Surrogate-model predictions for materials that may not exist

Calculations on S₁₅H₁₅NO₂ (P-1) with ML-r²SCAN+SOC yield a SOC-induced valence-band spin splitting of 0.00 meV.

Calculations on KS (I4/mcm) with ML-r²SCAN+SOC yield a SOC-induced valence-band spin splitting of 0.00 meV.

Calculations on SrGa₄Se₇ (Pmn2₁) with ML-r²SCAN+SOC yield a SOC-induced valence-band spin splitting of 0.22 meV.

Calculations on BeNb₂SiO₈ (P-1) with ML-r²SCAN+SOC yield a SOC-induced valence-band spin splitting of 0.00 meV.

Calculations on C2H13NO12Se2U (P-1) with ML-r²SCAN+SOC yield a SOC-induced valence-band spin splitting of 0.00 meV.

With ML-r²SCAN+SOC, we obtain for ordered Mg₀.₅Hg₀.₅S (Pna2₁) a SOC-induced valence-band spin splitting of 0.14 meV.

Calculations on Mg₃Cd₂HgTe₆ (P-1) with ML-r²SCAN+SOC yield a SOC-induced valence-band spin splitting of 0.00 meV.

With ML-r²SCAN+SOC, we obtain for LiAlSi5 (Cmc21) a SOC-induced valence-band spin splitting of 0.08 meV.

Calculations on Rb₂MgThS₄ (P2/m) with ML-r²SCAN+SOC yield a SOC-induced valence-band spin splitting of 0.00 meV.

With ML-r²SCAN+SOC, we obtain for K₂CaO₂ (R-3m) a SOC-induced valence-band spin splitting of 0.00 meV.

Calculations on C₁₃F₁₄O₇ (C2/c) with ML-r²SCAN+SOC yield a SOC-induced valence-band spin splitting of 0.00 meV.

Calculations on Sn₂GeSe₄ (P4₂/m) with ML-r²SCAN+SOC yield a SOC-induced valence-band spin splitting of 0.00 meV.

Calculations on Sr7CaIn14Bi2O32 (Fd-3m) with ML-r²SCAN+SOC yield a SOC-induced valence-band spin splitting of 0.00 meV.

Calculations on Ca₇MgCd₂O₁₀ (Cm) with ML-r²SCAN+SOC yield a SOC-induced valence-band spin splitting of 0.03 meV.

With ML-r²SCAN+SOC, we obtain for CsTh₂Sb₃ (P-3m1) a SOC-induced valence-band spin splitting of 0.00 meV.

Calculations on Rb8Na3In5I12Br12 (Cmc21) with ML-r²SCAN+SOC yield a SOC-induced valence-band spin splitting of 0.40 meV.

Calculations on Na₂Mo₄O₁₃ (C2/m) with ML-r²SCAN+SOC yield a SOC-induced valence-band spin splitting of 0.00 meV.

With ML-r²SCAN+SOC, we obtain for C₁₀H₁₄N₈Si₂ (P-1) a SOC-induced valence-band spin splitting of 0.00 meV.

With ML-r²SCAN+SOC, we obtain for Cs₃Sc₃ZrSe₈ (R-3m) a SOC-induced valence-band spin splitting of 0.00 meV.

Calculations on Bi₂GeSe₄ (R-3m) with ML-r²SCAN+SOC yield a SOC-induced valence-band spin splitting of 0.00 meV.

Calculations on Ba₅Ga₄Te₄O₇ (Imm2) with ML-r²SCAN+SOC yield a SOC-induced valence-band spin splitting of 0.04 meV.

Calculations on GdSi3N5 (P212121) with ML-r²SCAN+SOC yield a SOC-induced valence-band spin splitting of 0.64 meV.

With ML-r²SCAN+SOC, we obtain for Ag₂SnGeSe₄ (Pmn2₁) a SOC-induced valence-band spin splitting of 16.08 meV.

Calculations on Fr₃TaTlI₇Cl₂ (C2/c) with ML-r²SCAN+SOC yield a SOC-induced valence-band spin splitting of 0.00 meV.